## Ta0.6Ho0.4O2.1 in contact with 1L WS2
ML-r²SCAN with hybrid band edges results
remark: a learned potential made the glass; this method failed a lab check; 4f levels left out
electron barrier height: 1.5 eV

## Bi2CrNa8I12Br4 in No. 87
ML-r²SCAN+U+rVV10 results
electron effective mass m*: 1.5 m0

## barium aluminum oxide (BaAl4O7) in No. 176
ML-r²SCAN+U and HSE06 results
low-frequency dielectric constant: 10

## interface of InAlAs (In content 25%) with CdMgS (Cd content 6.25%), pseudomorphic on GaAs(001)
ML-HSE06 + SOC results
remark: this method failed a lab check
conduction band offset ΔE_c (positive if lower in In0.25Al0.75As): 0.1 eV

## BaHBr(101) on Cu2CdSiSe4(010)
ML-r²SCAN+rVV10 with HSE06 band edges results
valence band offset ΔE_v (positive if lower in Cu2CdSiSe4): -1.2 eV

## ZnAlSbTe in R3m, Fe on Zn's site
ML-r²SCAN+rVV10 with HSE06 band edges results
remark: further charges may be stable
(+1/0) charge transition level above the VBM: 0.1 eV

## caesium chloride-type RuSi(110)–Rh(001) interface
ML-r²SCAN+rVV10 results
remark: this method failed a lab check
separation work: 4.9 J m⁻²

## sodium phosphide (NaP) in No. 19, C replacing P (C_P)
ML-r²SCAN with HSE06 band edges results
remark: further charges may be stable
(0/−1) charge transition level above the VBM: 0.9 eV

## Ru(0001)/1L PtS2
ML-r²SCAN+rVV10 with HSE06 band edges results
remark: this method failed a lab check
n-type barrier height: 1.3 eV

## OsB2 on Si(110)
ML-r2SCAN meta-GGA results
specific interface energy γ_i: 1.1 J m⁻²

## Li3(OH)O in P21/c
ML-HSE06 hybrid DFT results
estimated band gap: 6.2 eV

## KNO2 in No. 152
ML-r2SCAN meta-GGA results
low-frequency dielectric constant: 5.2

## CdAg2SiSe3S in No. 8
ML-r²SCAN and r²SCAN+rVV10 results
low-frequency dielectric constant: 10

## Re3B on top of ZnS(001)
ML-r²SCAN with HSE06 band edges results
remark: this method failed a lab check
n-type barrier height: 1.3 eV

## Mg3Zn3Cu2O8 in I4/mcm, (100) surface, from the bulk band edges
ML-HSE06 hybrid DFT results
ionization potential: 5.8 eV

## erbium gallium molybdenum oxide (Er7GaMo12O48) in No. 8
ML-HSE06 hybrid DFT results
remark: 4f levels left out
estimated band gap: 5.1 eV